Values estimated by a neural network for known or invented materials.

Q: What does ML-r²SCAN+rVV10 give for U₂Tl₃Ge₃BiAs₄Au in #143?
A: The reflectance at the local minimum of the reflection spectrum is 47.7 %.

Task: estimate the ML-r²SCAN + SOC result for AcNbO₄ in #15.
Answer: r2SCAN band gap with spin-orbit coupling 4.43 eV

Task: estimate the ML-r²SCAN result for SbScO₄ in #86.
Answer: Debye temp. (from avg. phonon frequency) 755 K

Q: What does ML-HSE give for Cs3PdF7 in P4/mbm?
A: The birefringence is 0.012.

Q: What does ML-r²SCAN+rVV10 give for a film of hexagonal Mg(10-10) on orthorhombic CsS(011)?
A: The interface dipole (ID) is 2.02 eV.

Task: estimate the ML-r²SCAN result for Rb₂PtSe₃O₁₂ in #166.
Answer: m*h,∥c 5.6 m_e

Task: estimate the ML-r²SCAN+rVV10 result for Ba₂CaPd₄Ga₃ in #115.
Answer: interband imaginary permittivity ε″ at 5 eV 4.72

Q: What does ML-r²SCAN give for TmMnS2 in Pnma?
A: The Pugh ratio (K/G) is 2.04.